Sr$_{2}$SnTe$_{3}$ (strontium tin telluride) [Immm] | ML-r²SCAN+rVV10 | effective mass (holes) 0.37 m_0
BaSr$_{2}$Tl$_{12}$S$_{21}$ (barium strontium thallium sulfide) [Pccn] | ML-r²SCAN+rVV10 | effective mass (holes) 1.56 m_0
CuInGe2P4 [I-4] | ML-HSE06 + spin-orbit coupling | effective mass (holes) 0.43 m_0
Li$_{5}$ScI$_{3}$Br$_{3}$Cl$_{8}$ [P4$_{2}$nm] | ML-r²SCAN+rVV10 | effective mass (holes) 1.99 m_0